Estimates for ideal, clean interfaces

| compound | functional | remark | W_sep [J m-2] |
|---|---|---|---|
| Pnnm platinum digermanide (110) on Pna21 bismuth indate (010) | estimated r2SCAN+rVV10 | this method failed a lab check: work of separation | 1.28 |
| Fm-3m titanium carbide (100) on Pnma calcium stannate (010) | estimated r2SCAN+rVV10 | this method failed a lab check: work of separation | 1.26 |
| R-3m PtTe(0001) on I4/mmm Ba2ZrS4(001) | estimated r2SCAN+rVV10 | this method failed a lab check: work of separation | 0.44 |
| P63/mmc beryllium(10-10) on Fm-3m copper(111) | estimated r2SCAN+rVV10 | - | 3.52 |